Neural-network predictions for materials that may not exist (not calculations).

Formula & Symmetry & Theory & ∂Eg/∂p [meV/GPa] \\
\hline
monoclinic Na2CoF5 & No. 15 & ML-r2SCAN+rVV10 & -5 \\
triclinic Al8Bi6O27F & No. 1 & ML-r²SCAN & 14 \\
Mg5Te4Se & P3m1 & ML-r2SCAN+rVV10 & 36 \\
monoclinic LiBrF4 & No. 15 & ML-r²SCAN & -22 \\
orthorhombic LuInGa3As5 & No. 36 & ML-r2SCAN+rVV10 & 57 \\
orthorhombic AlGaSe3 & No. 36 & ML-r2SCAN+rVV10 & -36 \\
monoclinic Li3Sc3PbS8 & No. 4 & ML-r²SCAN & -23 \\
BaFe4CuF16 & P21 & ML-r²SCAN & -18 \\